1. hexagonal Sr2ScPaO6 (space group P63/m, no. 176): ML-r²SCAN modulus of rigidity (G) 55 GPa
2. monoclinic Ba2SiP4 (space group C2, no. 5), evaluated at temperature T = 300 K: ML-r²SCAN monoisotopic lattice thermal conductivity 2.1 W/m·K
3. monoclinic CdAsS3 (space group C2/m, no. 12): ML-r2SCAN and r2SCAN+rVV10 static dielectric constant κ 11
4. Si-Y-O glass (cation ratio Si:Y = 96:4): ML-HSE (remark: a learned potential made the glass) predicted band gap including tail states 6.3 eV
5. monoclinic Ag2ZnIn2S5 (space group Cm, no. 8), Mn substituting for Zn (Mn_Zn), growth conditions most conducive to defect formation: ML-r2SCAN with HSE06 band edges (remark: further charges may be stable) formation energy ΔEf with the Fermi level at the center of the bandgap -0.2 eV
6. monoclinic Pt3Rh2Se10 (space group C2/m, no. 12), neutral Rh vacancy (V_Rh), Rh-rich: ML-r2SCAN+rVV10 defect formation enthalpy ΔHf 3.2 eV
7. rhombohedral TaMo2C2 (space group R-3m, no. 166), Mo vacancy hopping, path: the easiest: ML-r2SCAN on a learned potential's paths migration barrier 3.0 eV
8. monoclinic La2CrVS6 (space group P21/c, no. 14): ML-r2SCAN and r2SCAN+rVV10 static dielectric constant κ 23